Mn2Co3Ni24Mo6Ir (P3m1) / ML-DFT-r2SCAN (remark: probably metallic, and in good metals electrons carry most of the heat) / theoretical minimum κL 1.36 W/(m·K)
HfVO4 (P2/c) / ML-r²SCAN+U / estimated direct band gap deformation potential ∂Eg,dir/∂ln V 0.80 eV
CaLa2Ga9 (R-3m) / ML-DFT-r2SCAN / interband part of Im ε(ω) at a photon energy of 5 eV 6.33
Li(110) deposited on YPO4(100) / ML-r²SCAN+rVV10 (remark: this method failed a lab check) / contact angle θ 34 deg